These calculated values have been blurred a little, so none is exact

[approximate HSE06] HfO2 [Pca2_1, orthorhombic], C_O–C_O center (remark: the host may rearrange around C_O–C_O(+6); C_O–C_O(+6) may not be converged; a level of C_O–C_O may be missing): binding energy (energy released on pairing) for C_O[3+] + C_O[3+] → (C_O–C_O)[6+] = 1.92 eV